| Compound | Space group | Functional | Reflectivity at 650 nm [%] |
|---|---|---|---|
| monoclinic ordered Li9Mg5Al1.5In2.5Pd6 | P2_1/m | ML-r2SCAN | 81.0 |